# Approximate values from a learned model for real and hypothetical materials (not calculations)

We ran ML-r2SCAN on Ba6AsS5 (C2/m, #12) (remark: probably metallic, and in good metals electrons carry most of the heat) and found that its minimum lattice thermal conductivity κ_min is 0.455 W m-1 K-1.

We ran ML-r2SCAN on Mn5Co6Ge (manganese cobalt germanide) (Immm, #71) (remark: probably metallic, and in good metals electrons carry most of the heat) and found that its minimum lattice thermal conductivity κ_min is 1.55 W m-1 K-1.

We ran ML-r2SCAN on HfFeCu2 (R3m) (remark: probably metallic, and in good metals electrons carry most of the heat) and found that its minimum lattice thermal conductivity κ_min is 0.88 W m-1 K-1.

We ran ML-r2SCAN on strontium selenite (I-4m2, #119) and found that its minimum lattice thermal conductivity κ_min is 0.796 W m-1 K-1.

We ran ML-r2SCAN on CaY2MgIr8 intermetallic (Pm, #6) (remark: probably metallic, and in good metals electrons carry most of the heat) and found that its minimum lattice thermal conductivity κ_min is 0.752 W m-1 K-1.

When Ta2CoRhSn2 intermetallic (Pm, #6) is calculated with ML-r2SCAN, the minimum lattice thermal conductivity κ_min is 0.83 W m-1 K-1.

We ran ML-r2SCAN on Sc2MgSn2 intermetallic (C2/m, #12) (remark: probably metallic, and in good metals electrons carry most of the heat) and found that its minimum lattice thermal conductivity κ_min is 0.684 W m-1 K-1.

We ran ML-r2SCAN on MnFeRh4In2 (P4/mmm) (remark: probably metallic, and in good metals electrons carry most of the heat) and found that its minimum lattice thermal conductivity κ_min is 1.00 W m-1 K-1.